Surrogate-model predictions

With estimated HSE06, we obtain for the nearest-neighbour pair of a single Zn atom replacing Si and F at an interstitial site in α-quartz SiO2 (P3221) (remark: shallow levels aren't counted) a ε(0/-1) − E_V of 1.38 eV. Calculations on a complex of Ge at a site normally held by Ga and a single Si atom replacing O at nearest-neighbour separation in monoclinic Ga2O3 with estimated HSE06 (remark: shallow levels aren't counted) yield a position of the +3/+1 level above the VBM of 2 eV. Calculations on the 1NN complex of C at an interstitial site with one Cu atom in place of a host In atom in bixbyite In2O3 with surrogate HSE06 yield an energy lowering upon pairing, Cu_In(-2) + C_i(+2) → Cu_In–C_i(0) of 3.3 eV. With ML-r2SCAN, we obtain for the interstitial Y atom with charge +3 in monoclinic ZrO2 a migration barrier of 2.17 eV.